ML estimates for materials that may not exist (not calculations)

BrIMo4O14Rb6 (No. 194)
functional: ML-r2SCAN meta-GGA
remark: without LO-TO splitting
highest Γ-point phonon frequency: 960 1/cm

AgF6GeLi (No. 163)
functional: ML-r2SCAN meta-GGA
effective mass of electrons: 0.59 m_e

amorphous Sn0.52Pb0.17W0.16Mg0.15O1.84
functional: ML-r2SCAN with HSE06's shift
remark: a learned potential made the glass; this method failed a lab check
estimated E_g (Tauc): 3.44 eV

CuPd2Ti (No. 59)
functional: ML-r2SCAN meta-GGA
unscreened plasma frequency: 4.23 eV

nickel monoaluminide (110)–barium tungstate (001) interface
functional: ML-r2SCAN+rVV10
remark: this method failed a lab check
work of separation: 0.60 J/m2

AgO3Ru (No. 47)
functional: ML-PBEsol+U
remark: without LO-TO splitting
highest Γ-point phonon frequency: 671 1/cm

O7Sn2Zn3 (No. 139), (100) surface, from the bulk band edges
functional: ML-r2SCAN meta-GGA
ionization potential: 6.40 eV

Rb3Cr2I9 (P63/mmc)
functional: ML-HSE06 hybrid DFT
high-frequency dielectric constant: 4.22

cubic calcium fluoride (111)/trigonal GST (0001) heterointerface
functional: ML-r2SCAN+rVV10 with HSE06 band edges
valence band offset of CaF2 with respect to Ge2Sb2Te5: -4.99 eV

platinum (001)–tantalum monoboride (111) interface
functional: ML-r2SCAN+rVV10
remark: this method failed a lab check
work of separation: 5.23 J/m2

TiAl2 (P6/mmm)
functional: ML-r2SCAN meta-GGA
electron-phonon resistivity at 300 K: 15.6 micro-ohm cm

Cd6GaMg11S12Se6 (No. 1)
functional: ML-r2SCAN meta-GGA
estimated electronic band gap: 0.73 eV